Formula	Space group	System	Theory	Remark	Result
Ba₂Y(CO₃)₂F₃	Pbcn	Se_F, in the growth that favours it most	ML-r2SCAN with HSE06 band edges	further charges may be stable	formation energy with Fermi level in mid gap 1.9 eV
CuGeO₃	R3̄	Cu_O, in the growth that favours it most	ML-r2SCAN with HSE06 band edges	further charges may be stable	formation energy with Fermi level in mid gap 2.2 eV
C₂N₂Se	Cmce	P_Se	an ML model of the study of a defect (r2SCAN+rVV10, against HSE06's band edges)	further charges may be stable	defect's formation energy in mid-gap, under the growth that favours it 1.5 eV
Ba₂CaMoO₆	P2₁/c	F_O, in the growth that favours it most	ML-r2SCAN with HSE06 band edges	further charges may be stable	formation energy with Fermi level in mid gap -1.1 eV
Bi₃Ga₅O₁₂	Ia3̄d	Fe_Bi, in the growth that favours it most	ML-r2SCAN with HSE06 band edges	further charges may be stable	formation energy with Fermi level in mid gap 1.4 eV
Sr2Mn3O8	C2/m	interstitial O, in the growth that favours it most	ML-r2SCAN with HSE06 band edges	further charges may be stable	formation energy with Fermi level in mid gap 2.2 eV
MgCaS2	Pmc21	S on Ca's site, in the growth that favours it most	ML-r2SCAN with HSE06 band edges	further charges may be stable	formation energy with Fermi level in mid gap 1.8 eV
Li₆PbCd₂O₆	R3̄	Au_Pb	an ML model of the study of a defect (r2SCAN, against HSE06's band edges)	further charges may be stable	defect's formation energy in mid-gap, under the growth that favours it 1.0 eV
Ba₃Fe₂HgB₆S₁₆	P2₁	Baᵢ, in the growth that favours it most	ML-r2SCAN+rVV10 with HSE06 band edges	further charges may be stable	formation energy with Fermi level in mid gap 3.6 eV
behierite (TaBO₄)	-	N_O	an ML model of the study of a defect (r2SCAN, against HSE06's band edges)	further charges may be stable	defect's formation energy in mid-gap, under the growth that favours it 2.1 eV
Al₁₂PtO₂₀	I23	Alᵢ, in the growth that favours it most	ML-r2SCAN with HSE06 band edges	further charges may be stable	formation energy with Fermi level in mid gap 6.0 eV
BaTe	Fm3̄m	La_Ba, in the growth that favours it most	ML-r2SCAN+rVV10 with HSE06 band edges	further charges may be stable	formation energy with Fermi level in mid gap -0.8 eV
LuNbO₄	C2/c	Ti_Nb	an ML model of the study of a defect (r2SCAN, against HSE06's band edges, with one trapped carrier's self-interaction removed)	further charges may be stable	defect's formation energy in mid-gap, under the growth that favours it -0.5 eV
Cd₂SnSiP₄	I4̄	N_Si	an ML model of the study of a defect (r2SCAN, against HSE06's band edges)	further charges may be stable	defect's formation energy in mid-gap, under the growth that favours it 3.4 eV
Ag3AuS2	I4132	interstitial H, in the growth that favours it most	ML-r2SCAN+rVV10 with HSE06 band edges	further charges may be stable	formation energy with Fermi level in mid gap 1.3 eV
hexagonal SrAl₂O₄	P6₃	Mg_Al, in the growth that favours it most	ML-r2SCAN with HSE06 band edges	further charges may be stable	formation energy with Fermi level in mid gap 0.9 eV
InAlP₂	P4̄m2	O_P	an ML model of the study of a defect (r2SCAN, against HSE06's band edges)	further charges may be stable	defect's formation energy in mid-gap, under the growth that favours it 2.6 eV
FeP₂	Pnnm	Hᵢ, in the growth that favours it most	ML-r2SCAN with HSE06 band edges	further charges may be stable	formation energy with Fermi level in mid gap 1.5 eV
BaSi2O5	Pnma	interstitial H, in the growth that favours it most	ML-r2SCAN with HSE06 band edges	further charges may be stable	formation energy with Fermi level in mid gap 1.0 eV
LiTaO₂	P6₃/mmc	Cl_O, in the growth that favours it most	ML-r2SCAN with HSE06 band edges	further charges may be stable	formation energy with Fermi level in mid gap 4.0 eV
Bi₂Te₂S	R3̄m	Mo_Te, in the growth that favours it most	ML-r2SCAN+rVV10 with HSE06 band edges	further charges may be stable	formation energy with Fermi level in mid gap 3.0 eV
SrGeTi3O9	P-6c2	O vacancy, in the growth that favours it most	ML-r2SCAN with HSE06 band edges	further charges may be stable	formation energy with Fermi level in mid gap -0.1 eV
CuAl3O6	P-1	interstitial H, in the growth that favours it most	ML-r2SCAN with HSE06 band edges	further charges may be stable	formation energy with Fermi level in mid gap 0.3 eV
ZnSnP₁₄	Pnma	Hᵢ, in the growth that favours it most	ML-r2SCAN with HSE06 band edges	further charges may be stable	formation energy with Fermi level in mid gap 1.2 eV